Approximate values: calculated results with some random noise added.

This section concerns C on O's site next to La on Hf's site in HfZrO4 (Pc, an ordered alloy), whose binding energy (positive if they attract) (C_O(-2) + La_Hf(-1) → C_O–La_Hf(-3)) in approximate PBE0 is -0.52 eV.
Note that the approximate r2SCAN (Ansatz, on a learned potential's structure, coarse mesh) segregation energy per defect for a Σ27(115) grain boundary in Rh with Cl in hole 1 and O in hole 3 and Si for its tight atom is -1.50 eV.
Here the segregation energy (from the interior of Si) for tin occupying Ge or Si lattice sites at the interface of Si0.5Ge0.5 on (001)-oriented silicon (1.69 x 10^14 cm^-2) (remark: the alloy is an ordered stand-in) is given by approximate DFT-r2SCAN as 0.0 eV.
If approximate dielectric-dependent hybrid with spin–orbit coupling is used for NaTaO3/BiAlO3 on BiAlO3(001), the resulting hole barrier from the first layer into the second is about -1.12 eV.
Property: conduction offset (film less substrate); system: P-AuBr(001) grown on trigonal SrMg2As2(10-11); approximate r2SCAN+rVV10 with HSE06 band edges value: about -0.68 eV.
In the case of V_{O}-mediated Cl_{O} diffusion in θ-Al2O3 (charge state +3), the migration barrier (along [0 1 0]) from approximate DFT-HSE06 is 2.58 eV.
Note on a Ga–Ga defect pair (GaMg–GaMg) in rock salt MgO: binding energy (positive if they attract) (between neutral defects) with approximate DFT-HSE06 is 1.18 eV.
Question: For an O–O defect pair (O_{i}–O_{i}) in A-type La2O3, what is the metastable transition level above valence band (-1/-2) in approximate DFT-HSE06? Answer: about 1.40 eV.
Approximate DFT-HSE06 puts the binding energy (positive if they attract) (between neutral defects) for a vacancy–Na defect pair (VO–NaZn) in zincite (ZnO) (remark: a level of Na_Zn may be missing) at about 2.3 eV.
For Zn in place of Ga or In at the interface of In0.25Ga0.75As on GaAs(001) (1.56×10¹⁴ per cm²), the segregation energy (from the interior of GaAs) expected from approximate DFT-r2SCAN is about -0.1 eV.
The short answer is that the approximate PBE0 binding energy (positive if they attract) (P_Si(-1) + v_Si(-4) → P_Si–v_Si(-5)) for a vacancy–P defect pair (VSi–PSi) in beta-Si3N4 (remark: P_Si–v_Si(-5) may not be converged; P_Si–v_Si can rearrange into a lower defect; v_Si(-4) may not be converged; v_Si can rearrange into a lower defect) is -0.56 eV.
Entry for a P–B defect pair (PGe–BGe) in diamond-cubic Ge: approximate DFT-HSE06 binding energy (positive if they attract) (between neutral defects) = about 0.88 eV.
Going by approximate PBE0, the transition level above valence band (-1/-2) for a H–Si defect pair (H_{i}–Si_{Al}) in corundum (Al2O3) (remark: Si_Al–H_i(-2) has rearranged away from the named sites) should be 6.8 eV.
Q: What is the approximate r2SCAN with HSE06 band edges hole barrier for Hf on an InGaP2(001) substrate (remark: this method failed a lab check: a barrier's change between two contacts on one III–V crystal; this method failed a lab check: a barrier's change between two nitrides or other such compounds on Si or Ge)? A: about 1.38 eV.
The table lists the approximate DFT-HSE06 binding energy (positive if they attract) (between neutral defects) for an O–O defect pair (OP–OP) in zinc blende GaP (F-43m) (remark: the host may rearrange around O_P–O_P(0)) as about 2.0 eV.
